Surrogate-model predictions

ML-estimated HSE06 gives Cd on In's site next to interstitial Cu in zinc-blende InP [F-43m] a binding energy (positive if they attract) (between neutral defects) of 1.83 eV.